Learned estimates of DFT results for real and hypothetical materials.

a-SiO₂/a-HfO₂ interface with W–Mg oxide interlayer (cation ratio 75:25)
functional: ML-DFT (r2SCAN)
remark: a learned potential made the glass; this method failed a lab check; the HfO2 is largely crystalline
Vt shift: -0.194 V

a-SiO₂/a-HfO₂ interface with Mo–Po oxide interlayer (cation ratio 75:25)
functional: ML-DFT (r2SCAN)
remark: a learned potential made the glass; this method failed a lab check; the HfO2 is largely crystalline
Vt shift: -0.629 V

amorphous SiO2/HfO2 with an oxide layer of 75% Ga and 25% Nb
functional: ML-DFT (r2SCAN)
remark: a learned potential made the glass; this method failed a lab check; the HfO2 is largely crystalline
Vt shift: 0.091 V

amorphous SiO2/HfO2 with an oxide layer of 50% Ca and 50% Lu, at 10.9×10¹⁴ cations/cm²
functional: ML-DFT (r2SCAN)
remark: a learned potential made the glass; this method failed a lab check; the HfO2 is largely crystalline
Vt shift: -0.593 V

amorphous SiO2/HfO2 with an oxide layer of Sn, at 3.6×10¹⁴ cations/cm²
functional: ML-DFT (r2SCAN)
remark: a learned potential made the glass; this method failed a lab check; the HfO2 is largely crystalline
Vt shift: -0.016 V

a-SiO₂/a-HfO₂ interface with Tl–Ta oxide interlayer (cation ratio 75:25)
functional: ML-DFT (r2SCAN)
remark: a learned potential made the glass; this method failed a lab check; the HfO2 is largely crystalline
Vt shift: -0.969 V

stack with a mixed oxide of magnesium (50%) and yttrium (50%) between amorphous SiO₂ and amorphous HfO₂ at a coverage of 3.6×10¹⁴ cations/cm²
functional: ML-DFT (r2SCAN)
remark: a learned potential made the glass; this method failed a lab check; the HfO2 is largely crystalline
Vt shift: -0.371 V

amorphous SiO2/HfO2 with an oxide layer of 75% Tb and 25% U
functional: ML-DFT (r2SCAN)
remark: a learned potential made the glass; this method failed a lab check; the HfO2 is largely crystalline
Vt shift: -0.281 V